Crystal; Symmetry; Functional; Resistivity–mean free path product along the worst axis [×10⁻¹⁶ Ω m²]
PrPd2Ga3; P6/mmm, hexagonal; ML-r²SCAN; 13